| Compound | Symmetry | Functional | Result |
|---|---|---|---|
| CaSnO3 | R3c | ML-DFT (r2SCAN) | estimated gap slope with log volume -9.62 eV |
| AlV64Si31C32 | P-6m2, No. 187 | ML-DFT (r2SCAN) | Poisson ratio 0.242 |
| C2H3Ba2N3O5S | C2/c, No. 15 | ML-r²SCAN with spin–orbit coupling | valence spin splitting 0.00 meV |
| BSF | Pm, No. 6 | ML-DFT (r2SCAN) | r2SCAN gap without the coupling 3.94 eV |
| Al5RhCo4 | P4/mmm, No. 123 | ML-DFT (r2SCAN) | sunlight absorbed by an opaque piece 47.4 % |
| GeV4S8 | I-4m2, No. 119 | ML-DFT (r2SCAN) | largest spin moment within a sphere 1.41 μB |
| Ag4Ge2Se3S3 | R-3, No. 148 | ML-hybrid DFT (HSE06) | estimated least direct gap with spin-orbit coupling 1.50 eV |
| TiZr4Sc3 | Pmm2, No. 25 | ML-DFT (r2SCAN) | resistivity times mean free path 19.1 ×10⁻¹⁶ Ω m² |